Learned estimates of DFT results:

According to ML-r²SCAN, a-SiO₂/a-HfO₂ (oxide layer: 75% Zr + 25% Yb) (remark: a learned potential made the glass; this method failed a lab check; the HfO2 is largely crystalline) has a change in threshold voltage of -0.101 V.
At the ML-r²SCAN level, amorphous SiO2/HfO2 with an oxide layer of 50% Ca and 50% Sm (remark: a learned potential made the glass; this method failed a lab check; the HfO2 is largely crystalline) shows a change in threshold voltage of -0.722 V.
At the ML-r²SCAN level, (La,Sc)O_x-inserted amorphous SiO₂/HfO₂ at a cation dose of 10.9×10¹⁴ cm⁻² (50% La, 50% Sc) (remark: a learned potential made the glass; this method failed a lab check; the HfO2 is largely crystalline) shows a change in threshold voltage of -0.418 V.
At the ML-r²SCAN level, amorphous SiO2/HfO2 with an oxide layer of 75% La and 25% Rb (remark: a learned potential made the glass; this method failed a lab check; the HfO2 is largely crystalline) shows a change in threshold voltage of -1.021 V.
At the ML-r²SCAN level, amorphous SiO2/HfO2 with an oxide layer of 75% W and 25% Ti (remark: a learned potential made the glass; this method failed a lab check; the HfO2 is largely crystalline) shows a change in threshold voltage of -0.191 V.
According to ML-r²SCAN, a-SiO₂/a-HfO₂ (oxide layer: 75% Ga + 25% Gd) (remark: a learned potential made the glass; this method failed a lab check; the HfO2 is largely crystalline) has a change in threshold voltage of -0.056 V.
At the ML-r²SCAN level, a-SiO₂/a-HfO₂ (oxide layer: 75% Y + 25% Po) (remark: a learned potential made the glass; this method failed a lab check; the HfO2 is largely crystalline) shows a change in threshold voltage of -0.684 V.
At the ML-r²SCAN level, (Sr,Ra)O_x-inserted amorphous SiO₂/HfO₂ at a cation dose of 3.6×10¹⁴ cm⁻² (50% Sr, 50% Ra) (remark: a learned potential made the glass; this method failed a lab check; the HfO2 is largely crystalline) shows a change in threshold voltage of -1.192 V.